Output of a DFT surrogate for known or invented materials (not first-principles results).

BaCrLaO6Ti (space group F-43m), 300 K / ML-r2SCAN+U / isotopically pure lattice thermal conductivity: 6 W/m·K
C22H16N2O14 (space group Fdd2) / ML-DFT (r2SCAN) / average LTC at 300 K excluding isotope scattering, from r2SCAN Boltzmann transport calculations: 1.2 W/m·K
ordered Lu2Mg0.125Cd0.875S4 (space group I-42d) / ML-DFT (r2SCAN) / average LTC at 300 K excluding isotope scattering, from r2SCAN Boltzmann transport calculations: 4 W/m·K
NaSiO(OH)3 (space group Cm) / ML-DFT (r2SCAN) / average LTC at 300 K excluding isotope scattering, from r2SCAN Boltzmann transport calculations: 3.1 W/m·K
Ca2InO2(AsO4) (space group Cmc21) / ML-DFT (r2SCAN) / average LTC at 300 K excluding isotope scattering, from r2SCAN Boltzmann transport calculations: 2.4 W/m·K
lanthanum tin iodide (La2SnI2) (space group P-3m1), 300 K / ML-r2SCAN+rVV10 / isotopically pure lattice thermal conductivity: 3 W/m·K
radium lanthanum oxide (RaLa2O4) (space group Pnma) / ML-DFT (r2SCAN) / average LTC at 300 K excluding isotope scattering, from r2SCAN Boltzmann transport calculations: 2.1 W/m·K
CaHf3KO12Ra2Ta (space group P1), temperature: 300 / ML-DFT (r2SCAN) / average LTC at 300 K excluding isotope scattering, from r2SCAN Boltzmann transport calculations: 1.8 W/m·K
Cs4Sb6Se5Si6 (space group F23), temperature: 300 / ML-DFT (r2SCAN) / average LTC at 300 K excluding isotope scattering, from r2SCAN Boltzmann transport calculations: 0.25 W/m·K
ZnMnIn4Se8 (space group F-43m), at 300 K / ML-DFT (r2SCAN) / isotopically pure lattice thermal conductivity: 4 W/m·K
N2SeZr2 (space group Pmma), 300 K / ML-DFT (r2SCAN) / isotopically pure lattice thermal conductivity: 12 W/m·K
NaAlSi3O8 (space group P-1), at 300 K / ML-DFT (r2SCAN) / isotopically pure lattice thermal conductivity: 2.1 W/m·K
erbium lithium sulfide (ErLiS2) (space group P3m1), temperature: 300 / ML-r2SCAN+rVV10 / average LTC at 300 K excluding isotope scattering, from r2SCAN Boltzmann transport calculations: 9 W/m·K
Ca10O4PSb3 (space group Pc), 300 K / ML-r2SCAN+rVV10 / isotopically pure lattice thermal conductivity: 1.8 W/m·K
As2O11P2 (space group Pnma), 300 K / ML-DFT (r2SCAN) / isotopically pure lattice thermal conductivity: 3 W/m·K
nickel hafnium oxide (Ni2HfO4) (space group P2/c), temperature: 300 / ML-DFT (r2SCAN) / average LTC at 300 K excluding isotope scattering, from r2SCAN Boltzmann transport calculations: 9 W/m·K
rubidium aluminum telluride (RbAlTe2) (space group Pnnm) / ML-r2SCAN+rVV10 / average LTC at 300 K excluding isotope scattering, from r2SCAN Boltzmann transport calculations: 1.0 W/m·K
C12H10CrO6 (space group P21) / ML-DFT (r2SCAN) / average LTC at 300 K excluding isotope scattering, from r2SCAN Boltzmann transport calculations: 1.2 W/m·K
NaPS2 (space group R-3), 300 K / ML-DFT (r2SCAN) / isotopically pure lattice thermal conductivity: 1.2 W/m·K
O13Pb4SbTh2V (space group P21), temperature: 300 / ML-DFT (r2SCAN) / average LTC at 300 K excluding isotope scattering, from r2SCAN Boltzmann transport calculations: 0.8 W/m·K
GaO8RuSeY2 (space group Pm) / ML-DFT (r2SCAN) / average LTC at 300 K excluding isotope scattering, from r2SCAN Boltzmann transport calculations: 5 W/m·K
IrPS (space group P21/c) / ML-DFT (r2SCAN) / average LTC at 300 K excluding isotope scattering, from r2SCAN Boltzmann transport calculations: 52 W/m·K
YbH18C11BrO5 (space group P21/m), 300 K / ML-r2SCAN+rVV10 / isotopically pure lattice thermal conductivity: 1.2 W/m·K
barium nickel oxide (Ba2Ni3O9) (space group P21), 300 K / ML-r2SCAN+U / isotopically pure lattice thermal conductivity: 4 W/m·K
Co11CuFO11 (space group C2/m), 300 K / ML-r2SCAN+U / isotopically pure lattice thermal conductivity: 9 W/m·K
strontium scandium rhodium oxide (Sr2ScRh3O8) (space group R3m), 300 K / ML-DFT (r2SCAN) / isotopically pure lattice thermal conductivity: 4 W/m·K
CMgN2 (space group R-3m), 300 K / ML-DFT (r2SCAN) / isotopically pure lattice thermal conductivity: 26 W/m·K
MgSSe2Sr2 (space group Cmc21) / ML-DFT (r2SCAN) / average LTC at 300 K excluding isotope scattering, from r2SCAN Boltzmann transport calculations: 2.7 W/m·K
BiSnBS4 (space group P21), temperature: 300 / ML-DFT (r2SCAN) / average LTC at 300 K excluding isotope scattering, from r2SCAN Boltzmann transport calculations: 0.7 W/m·K
Ca16Mg7U8CdS48 (space group P21/c), at 300 K / ML-r2SCAN+rVV10 / isotopically pure lattice thermal conductivity: 1.4 W/m·K
CsKAs (space group Pnma), temperature: 300 / ML-r2SCAN+rVV10 / average LTC at 300 K excluding isotope scattering, from r2SCAN Boltzmann transport calculations: 0.5 W/m·K
C6H14N4O6 (space group P21/c) / ML-DFT (r2SCAN) / average LTC at 300 K excluding isotope scattering, from r2SCAN Boltzmann transport calculations: 1.7 W/m·K